Within ML-DFT-HSE06, TlBaBiTeO6 (space group F-43m) is found to have a predicted band-gap energy of 2.59 eV.